Q: What does ML-r2SCAN+rVV10 with HSE06 band edges give for Cu2SnS3(010) (Cc) deposited on InAs(100) (F-43m)?
A: The valence offset (film less substrate) is -0.1 eV.

Task: estimate the ML-r2SCAN+rVV10 with HSE06 band edges result for AlAs(110) (F-43m) deposited on Bi12GeO20(100) (I23).
Answer: valence offset (film less substrate) 1.8 eV

Task: estimate the ML-r2SCAN+rVV10 with HSE06 band edges result for WO3(001) (P4/nmm) deposited on RuAs2(010) (Pnnm).
Answer: valence offset (film less substrate) -1.7 eV

Task: estimate the ML-r2SCAN+rVV10 with HSE06 band edges result for AlInP2(001) (P-4m2) [zincblende (100)] deposited on Cu3VSe4(110) (P-43m), lattice match 2.
Answer: valence offset (film less substrate) 0.0 eV

Q: What does ML-r2SCAN+rVV10 with HSE06 band edges give for Pa-3 RuTe2(110) on P-3m1 HfS2(0001)?
A: The valence offset (film less substrate) is 0.8 eV.

Q: What does ML-r2SCAN+rVV10 with HSE06 band edges give for SrMg2Bi2(0001) (P-3m1) deposited on CsAgO(110) (I4/m)?
A: The valence offset (film less substrate) is 2.9 eV.

Q: What does ML-r2SCAN+rVV10 with HSE06 band edges give for PbS(110) (Fm-3m) deposited on Ca3WO6(10-1) (P21/c)?
A: The valence offset (film less substrate) is 2.8 eV.

Task: estimate the ML-r2SCAN+rVV10 with HSE06 band edges result for NbFeSb(110) (F-43m) deposited on AgInSe2(110) (I-42d).
Answer: valence offset (film less substrate) 0.7 eV

Q: What does ML-r2SCAN+rVV10 with HSE06 band edges give for Cs2HgO2(101) (I4/mmm) deposited on Al5C3N(0001) (P63/mmc)?
A: The valence offset (film less substrate) is -1.3 eV.

Q: What does ML-r2SCAN+rVV10 with HSE06 band edges give for Cu2ZnSiS4(010) (Pmn21) deposited on CuAlO2(10-10) (P63/mmc)?
A: The valence offset (film less substrate) is 0.7 eV.

Task: estimate the ML-r2SCAN+rVV10 with HSE06 band edges result for ZnSb(100) (Pbca) deposited on In2O3(100) (Ia-3).
Answer: valence offset (film less substrate) 3.0 eV

Task: estimate the ML-r2SCAN+rVV10 with HSE06 band edges result for Bi2O2Se(112) (I4/mmm) deposited on GaSb(110) (F-43m).
Answer: valence offset (film less substrate) -1.5 eV

Task: estimate the ML-r2SCAN+rVV10 with HSE06 band edges result for Fddd Ag2SeO4(011) on Fd-3m Ge(100).
Answer: valence offset (film less substrate) -2.0 eV

Q: What does ML-r2SCAN+rVV10 with HSE06 band edges give for GeSb2Te4(0001) (R-3m) deposited on Si2N2O(010) (Cmc21)?
A: The valence offset (film less substrate) is 2.0 eV.

Q: What does ML-r2SCAN+rVV10 with HSE06 band edges give for P63mc GaN(0001)A on Pna21 MgSiN2(100)?
A: The valence offset (film less substrate) is 0.6 eV.

Task: estimate the ML-r2SCAN+rVV10 with HSE06 band edges result for RbTmS2(0001) (R-3m) deposited on Ca2ZnN2(001) (I4/mmm) (remark: 4f levels left out).
Answer: valence offset (film less substrate) 0.4 eV

Q: What does ML-r2SCAN+rVV10 with HSE06 band edges give for Na2PtO2(010) (Immm) deposited on MgPSe3(0001) (R-3)?
A: The valence offset (film less substrate) is 1.6 eV.

Task: estimate the ML-r2SCAN+rVV10 with HSE06 band edges result for P4/nmm BaZrN2(001) on I-42d CuGaSe2(101).
Answer: valence offset (film less substrate) 0.8 eV

Q: What does ML-r2SCAN+rVV10 with HSE06 band edges give for HfSe3(001) (P21/m) deposited on PdSe(001) (P42/mbc)?
A: The valence offset (film less substrate) is -0.1 eV.

Task: estimate the ML-r2SCAN+rVV10 with HSE06 band edges result for GaO2H(100) (Pnma) deposited on AlGa3N4(010) (Cm) [wurtzite (11-20)].
Answer: valence offset (film less substrate) -2.2 eV

Task: estimate the ML-r2SCAN+rVV10 with HSE06 band edges result for B6O(10-11) (R-3m) deposited on MoSe2(0001) (P63/mmc).
Answer: valence offset (film less substrate) -1.0 eV

Q: What does ML-r2SCAN+rVV10 with HSE06 band edges give for SnF4(001) (I4/mmm) deposited on TiO2(100) (P42/mnm)?
A: The valence offset (film less substrate) is -3.1 eV.

Q: What does ML-r2SCAN+rVV10 with HSE06 band edges give for Fm-3m MgSe(100) on F-43m BAs(110)?
A: The valence offset (film less substrate) is -1.4 eV.

Task: estimate the ML-r2SCAN+rVV10 with HSE06 band edges result for Bi2GeTe4(0001) (R-3m) deposited on Ge2Sb2Te5(0001) (P-3m1).
Answer: valence offset (film less substrate) -0.4 eV